Machine-learning estimates (not calculations)

We ran ML-r²SCAN on Co<sub>8</sub>As [R-3, no. 148] and found that its modulus of rigidity (G) is 75 GPa.

We ran ML-r2SCAN and r2SCAN+rVV10 on CaCdSe2 [I-42d] and found that its high-frequency dielectric constant is 4.72.

We ran ML-r²SCAN on Sr<sub>2</sub>Y<sub>4</sub>Hg<sub>3</sub>OsW<sub>4</sub>O<sub>24</sub> [P4, no. 75] and found that its estimated band gap E<sub>g</sub> is 0.47 eV.

We ran ML-RPBE on a (011)-oriented Zr<sub>4</sub>Ga<sub>3</sub>Ge surface [Pmma, no. 51] and found that its adsorption energy of CO calculated with the RPBE functional is -1.73 eV.

When Zn<sub>4</sub>CoSn<sub>3</sub>P<sub>16</sub>O<sub>48</sub> [P1, no. 1] is calculated with ML-r2SCANh, the ΔE<sub>f</sub> is -2.19 eV/atom.

When monoclinic AlWO<sub>4</sub> (20-1) with a tetragonal LiOH (001) overlayer is calculated with ML-r2SCAN+rVV10 (remark: this method failed a lab check), the W<sub>sep</sub> is 0.25 J/m2.

We ran ML-r2SCAN+rVV10 with HSE06 band edges on the monoclinic Co<sub>2</sub>Al<sub>9</sub> (101)/trigonal MgAl<sub>2</sub>C<sub>2</sub> (10-11) contact (remark: this method failed a lab check) and found that its Schottky barrier height for electrons is 1.54 eV.

When RuAl/AlN (10-10) is calculated with ML-r²SCAN, the interface energy is 2.54 J/m2.

When the Al<sub>0.375</sub>Ga<sub>0.625</sub>As<sub>0.6875</sub>Sb<sub>0.3125</sub>/InAs<sub>1−x</sub>P<sub>x</sub> (x = 0.8125) heterojunction (substrate: InAs<sub>0.625</sub>P<sub>0.375</sub>(001)) is calculated with ML-HSE06 + spin-orbit coupling (remark: this method failed a lab check), the conduction band discontinuity ΔE<sub>c</sub> (positive if higher in InAs<sub>0.1875</sub>P<sub>0.8125</sub>) is -0.37 eV.

When the (110) surface of SrVTe3 [Pm-3m] is calculated with ML-r²SCAN, the work function Φ is 4.83 eV.

We ran ML-r²SCAN on RbAsO<sub>3</sub> [P-42<sub>1</sub>c, no. 114] and found that its ΔE<sub>f</sub> is -1.64 eV/atom.

We ran ML-r²SCAN on YbBi<sub>2</sub>O<sub>4</sub>Cl [P4/mmm, no. 123] (remark: without LO-TO splitting) and found that its highest Γ-point phonon frequency is 545 1/cm.

We ran ML-r2SCAN+rVV10 on AlKAuP [Cmc2<sub>1</sub>, no. 36] and found that its hole eff. mass is 0.43 m_0.

When a (0001)-oriented Y<sub>2</sub>SiF<sub>2</sub> surface [R-3m, no. 166] is calculated with ML-r2SCAN+D4, the ionization energy is 3.36 eV.

When the (31-4) surface of Ca8As2Se5 [C2/m] is calculated with ML-r²SCAN, the ionization energy is 3.82 eV.

We ran ML-r²SCAN on VFeSb2 [P-62m] and found that its modulus of rigidity (G) is 52 GPa.